Estimated by a model fitted to DFT

Formula; Functional; Remark; Work of separation W_sep [J/m²]
P63/mmc Sm(0001) on Cmcm TlI(010); ML-estimated r²SCAN+rVV10; this method failed a lab check: work of separation; 1.15
tetragonal WSi2 (001)/hexagonal Hf5Al3N (10-10) stack; ML-estimated r²SCAN+rVV10; -; 3.56
Pm-3m NbRh3(100) on Pa-3 PdAs2(110); ML-estimated r²SCAN+rVV10; -; 3.24
cubic Rh (110)/tetragonal Sr4P2O (001) stack; ML-estimated r²SCAN+rVV10; this method failed a lab check: work of separation; 2.28
orthorhombic SrSi6N8 (100)/orthorhombic AgCd2GaS4 (100) stack; ML-estimated r²SCAN+rVV10; -; 1.81
hexagonal Pd2Ge (10-10)/tetragonal TaNi2 (001) stack; ML-estimated r²SCAN+rVV10; -; 3.73
cubic TaC (100)/cubic HfRu (100) stack; ML-estimated r²SCAN+rVV10; -; 5.26
P4132 Mo3Al2C(100) on P2/c InNbO4(11-1); ML-estimated r²SCAN+rVV10; this method failed a lab check: work of separation; 2.17
tetragonal PdHg (110)/cubic Ti3AlC (100) stack; ML-estimated r²SCAN+rVV10; -; 2.58
cubic TiRu (110)/rhombohedral RbNdO2 (10-14) stack; ML-estimated r²SCAN+rVV10; this method failed a lab check: work of separation; 1.21
hexagonal Hf5Si3 (10-11)/W (111) (Im-3m) stack; ML-estimated r²SCAN+rVV10; -; 4.48
cubic RuSi (100)/tetragonal MgTa2O6 (100) stack; ML-estimated r²SCAN+rVV10; -; 0.93
P63/m Nb3Se4(10-10) on F-43m CuBr(110); ML-estimated r²SCAN+rVV10; this method failed a lab check: work of separation; 0.78
hexagonal VB2 (10-12)/cubic YAg (100) stack; ML-estimated r²SCAN+rVV10; -; 3.68
cubic Ta (110)/orthorhombic LaGaO3 (001) stack; ML-estimated r²SCAN+rVV10; this method failed a lab check: work of separation; 2.97
orthorhombic MoGe2 (001)/orthorhombic LaOS (201) stack; ML-estimated r²SCAN+rVV10; this method failed a lab check: work of separation; 1.45